# Neural-network predictions (not first-principles results)

We ran ML-r2SCAN+rVV10 on single-layer PtSe2/ZrSiTe and found that its unrelaxed work of separation is 0.27 J/m².
We ran ML-HSE06 with spin–orbit coupling on In0.5625Al0.1875Ga0.25As/Zn0.1875Cd0.6875Mg0.125S0.8125Se0.1875 on GaSb(110) (remark: this method failed a lab check) and found that its electron barrier from the first layer into the second is 0.23 eV.